Properties predicted by machine learning for known or invented materials (not first-principles results):

Rh (110)/ML MoTe2 was studied in ML-r2SCAN+rVV10, where its unrelaxed work of separation equals 1.8 J/m².